README: all listed values are machine-learned estimates of what the stated method would give and should not be cited as calculations or measurements. Some random noise has been added.

Turning to interstitial Ni bound to a single C2V defect in silicon, the surrogate HSE06 interstitial binding energy (relative to the existing neutral cluster and a distant neutral interstitial, positive if bound) amounts to about 2.8 eV.
Property: total cluster binding energy; system: the vacancy-dopant cluster Ge2ZnV in Si (Fd-3m) (remark: all defects neutral); surrogate HSE06 value: 2.88 eV.
For germanium containing interstitial Ni attached to a vacancy with two S on neighbouring lattice sites, the sequential binding energy (energy with which the preformed neutral cluster holds one further neutral interstitial) expected from surrogate HSE06 is about 2.55 eV.
Applied to a cluster of one Sn and one S substituted next to a vacancy in Ge (Fd-3m), surrogate HSE06 gives the total complex binding energy (summed formation energies of the neutral constituents minus that of the neutral cluster) as about 2.93 eV.
Method: surrogate HSE06; property: pair binding energy (neutral charge states, negative if unbound); structure: a defect pair in germanium with substitutional As on the Ge site next to the Se-on-Ge substitution; value: 1.07 eV.
Here the total binding energy (neutral cluster relative to all its separate neutral parts, positive if bound) for a complex of one vacancy and one Al and two Te on adjoining lattice sites in germanium is given by surrogate HSE06 as 5.4 eV.
The surrogate HSE06 prediction for the incremental binding energy (separate cluster and interstitial minus the combined complex, all neutral) of a vacancy with two As on neighbouring lattice sites in Si (Fd-3m) with Sc at an interstitial site attached is 3.0 eV.
Modelling an extra C atom between lattice sites held at a vacancy decorated with four P on adjacent substitutional sites in Si with surrogate HSE06, one finds that the incremental binding energy (separate cluster and interstitial minus the combined complex, all neutral) is 0.9 eV.
